A sulfur vacancy in beryllium scandium sulfide BeSc2S4 (space group Pnma) was studied in ML-r2SCAN with HSE06 band edges (remark: further charges may be stable), where its transition level above valence band (+1/0) equals 2.39 eV.